Estimated by a model fitted to DFT

{"compound": "zinc-blende CdTe", "system": "Hf on Cd's site next to Si on Cd's site", "method": "ML-HSE06", "binding energy of the complex formed via Hf_Cd(+2) + Si_Cd(+2) → Hf_Cd–Si_Cd(+4) [eV]": -0.96}
{"compound": "monoclinic ZrO2", "space_group": "P21/c", "system": "1NN complex of the N-on-O substitution with Na at an interstitial site", "method": "ML-predicted HSE06", "stabilization energy of the pair in N_O(-1) + Na_i(+1) → N_O–Na_i(0) [eV]": 0.34}
{"compound": "4H-SiC", "system": "complex of Pd substituting for Si and a F_i interstitial", "method": "ML-HSE06", "energy gain upon Pd_Si(0) + F_i(-1) → Pd_Si–F_i(-1) [eV]": 0.73}
{"compound": "silicon", "system": "Ga in place of one Si atom beside Al replacing a Si atom", "method": "ML-HSE06", "energy released by the reaction Al_Si(-1) + Ga_Si(-1) + h⁺ → Al_Si–Ga_Si(-1) [eV]": 0.19}